Estimated by a model fitted to DFT

When titanium digermanide (010) grown on zirconium trisulfide (001) is calculated with estimated r²SCAN+rVV10 (remark: this method failed a lab check: work of separation), the work of separation is 0.42 J/m².
When Ti₃AlN (110) grown on perovskite calcium stannate (010) is calculated with estimated r²SCAN+rVV10 (remark: this method failed a lab check: work of separation), the work of separation is 4.63 J/m².
When P63/mmc VP(10-10) on Pm-3m PbTiO3(100) is calculated with estimated r²SCAN+rVV10 (remark: this method failed a lab check: work of separation), the work of separation is 0.88 J/m².
When platinum (111) grown on Na₂HgO₂ (110) is calculated with estimated r²SCAN+rVV10 (remark: this method failed a lab check: work of separation), the work of separation is 1.28 J/m².
We ran estimated r²SCAN+rVV10 on molybdenum diboride (101̄4) grown on ThRh₃ (111) and found that its work of separation is 3.83 J/m².
We ran estimated r²SCAN+rVV10 on ThNi₂ (0001) grown on barium germanate (001) (remark: this method failed a lab check: work of separation) and found that its work of separation is 0.94 J/m².
We ran estimated r²SCAN+rVV10 on silver gallium sulfide (110) grown on SrCaSi (001) and found that its work of separation is 1.65 J/m².
We ran estimated r²SCAN+rVV10 on F-43m BN(100) on Pbcm TlF(100) and found that its work of separation is 0.62 J/m².
We ran estimated r²SCAN+rVV10 on P4/mcc TaTe4(100) on F-43m InSb(110) (remark: this method failed a lab check: work of separation) and found that its work of separation is 0.39 J/m².
When CaTi₂O₄ (021) grown on zirconium diboride (0001) is calculated with estimated r²SCAN+rVV10, the work of separation is 3.91 J/m².
We ran estimated r²SCAN+rVV10 on barium hexafluoronickelate(IV) (112̄0) grown on lead fluoride (111) and found that its work of separation is 0.6 J/m².
When FeAl₃Si₂ (100) grown on GaO₂H (100) is calculated with estimated r²SCAN+rVV10 (remark: this method failed a lab check: work of separation), the work of separation is 1.18 J/m².